Estimated by a model fitted to DFT

ML-estimated r²SCAN+rVV10 predicts that CoAl(111) [Pm-3m] deposited on Pt(100) [Fm-3m] has a work of interfacial separation of 4.99 J/m².
ML-estimated r²SCAN+rVV10 gives InBi(102) [P4/nmm] deposited on Cu2GeTe3(121) [Imm2] a work of interfacial separation of 0.61 J/m².
ML-estimated r²SCAN+rVV10 predicts that ScB2(0001) [P6/mmm] deposited on PtTe2(0001) [P-3m1] has a work of interfacial separation of 2.02 J/m².
ML-estimated r²SCAN+rVV10 gives I4/mcm Ta2Si(112) on I4/mcm CoSn2(101) a work of interfacial separation of 2.84 J/m².
ML-estimated r²SCAN+rVV10 predicts that AuSn(0001) [P63/mmc] deposited on Pd3S(001) [Cmcm] has a work of interfacial separation of 2.44 J/m².
ML-estimated r²SCAN+rVV10 gives P63/mmc Zn(0001) on Fddd Ag2SO4(111) (remark: this method failed a lab check: work of separation) a work of interfacial separation of 1.03 J/m².
ML-estimated r²SCAN+rVV10 gives P-62m Pd2Si(11-21) on P-3m1 SrZn2P2(0001) (remark: this method failed a lab check: work of separation) a work of interfacial separation of 1.45 J/m².
ML-estimated r²SCAN+rVV10 predicts that CuAl2(101) [I4/mcm] deposited on PdHg(111) [P4/mmm] has a work of interfacial separation of 3.02 J/m².
ML-estimated r²SCAN+rVV10 predicts that Rb2S(110) [Fm-3m] deposited on SnO2(110) [P42/mnm] has a work of interfacial separation of 0.84 J/m².
ML-estimated r²SCAN+rVV10 predicts that Ag2GeO3(001) [P212121] deposited on SnO2(110) [P42/mnm] has a work of interfacial separation of 1.78 J/m².
ML-estimated r²SCAN+rVV10 gives LaSe(100) [Fm-3m] deposited on MgSe(100) [Fm-3m] (remark: this method failed a lab check: work of separation) a work of interfacial separation of 0.7 J/m².
ML-estimated r²SCAN+rVV10 gives Ni(111) [Fm-3m] deposited on Hf(10-11) [P63/mmc] a work of interfacial separation of 4.7 J/m².
ML-estimated r²SCAN+rVV10 predicts that Fd-3m Ag2MoO4(111) on Pnma SrIn2O4(100) has a work of interfacial separation of 1.15 J/m².
ML-estimated r²SCAN+rVV10 predicts that Pm-3m PrB6(111) on Pnna BiNbO4(100) (remark: this method failed a lab check: work of separation) has a work of interfacial separation of 1.26 J/m².
ML-estimated r²SCAN+rVV10 predicts that InSe(0001) [P63/mmc] deposited on CdCl2(0001) [R-3m] has a work of interfacial separation of 0.23 J/m².
ML-estimated r²SCAN+rVV10 predicts that Cmcm LaRh(010) on Cmce Ga(111) has a work of interfacial separation of 2.3 J/m².
ML-estimated r²SCAN+rVV10 predicts that NiGe(101) [Pnma] deposited on CsICl2(01-12) [R-3m] (remark: this method failed a lab check: work of separation) has a work of interfacial separation of 0.89 J/m².
ML-estimated r²SCAN+rVV10 gives ScS(100) [Fm-3m] deposited on BAs(110) [F-43m] (remark: this method failed a lab check: work of separation) a work of interfacial separation of 1.24 J/m².
ML-estimated r²SCAN+rVV10 predicts that P-6m2 LiPd(10-10) on I41/a CaWO4(101) (remark: this method failed a lab check: work of separation) has a work of interfacial separation of 0.95 J/m².
ML-estimated r²SCAN+rVV10 gives I4/mcm Nb5Si3(110) on P42/mnm IrO2(100) a work of interfacial separation of 5.05 J/m².
ML-estimated r²SCAN+rVV10 gives Fd-3m LaRh2(111) on Pa-3 SrN2O6(111) (remark: this method failed a lab check: work of separation) a work of interfacial separation of 0.97 J/m².
ML-estimated r²SCAN+rVV10 gives CuAl(11-2) [C2/m] deposited on Ni(111) [Fm-3m] a work of interfacial separation of 3.76 J/m².
ML-estimated r²SCAN+rVV10 predicts that MgAl2O4(001) (spinel type) with a Mg(0001) overlayer (remark: this method failed a lab check: a work of adhesion's change between two substrates) has a work of separation (WoS) of 0.35 J/m².
ML-estimated r²SCAN+rVV10 gives Fm-3m HfN(100) on P63mc ZnO(10-10) (remark: this method failed a lab check: work of separation) a work of interfacial separation of 2.32 J/m².
ML-estimated r²SCAN+rVV10 gives I-43m Pd16S7(110) on F-43m AgI(110) (remark: this method failed a lab check: work of separation) a work of interfacial separation of 1.13 J/m².
ML-estimated r²SCAN+rVV10 predicts that ThTe(111) [Pm-3m] deposited on ScAs(100) [Fm-3m] has a work of interfacial separation of 1.48 J/m².
ML-estimated r²SCAN+rVV10 gives Im-3m Li(110) on Fm-3m Ag(100) a work of interfacial separation of 2.01 J/m².
ML-estimated r²SCAN+rVV10 predicts that CaMg2N2(0001) [P-3m1] deposited on YCrO3(110) [Pnma] has a work of interfacial separation of 1.28 J/m².
ML-estimated r²SCAN+rVV10 predicts that Pnna BiNbO4(110) on Fd-3m C(111) has a work of interfacial separation of 3.03 J/m².
ML-estimated r²SCAN+rVV10 predicts that Nb5Ge3(110) [I4/mcm] deposited on Rb2PbCl6(110) [Fm-3m] (remark: this method failed a lab check: work of separation) has a work of interfacial separation of 2.37 J/m².
ML-estimated r²SCAN+rVV10 predicts that Al(110) [Fm-3m] deposited on SiO2(01-11) [P3221] (remark: this method failed a lab check: work of separation) has a work of interfacial separation of 1.24 J/m².
ML-estimated r²SCAN+rVV10 gives In(110) [I4/mmm] deposited on Pt3Te4(0001) [R-3m] a work of interfacial separation of 0.7 J/m².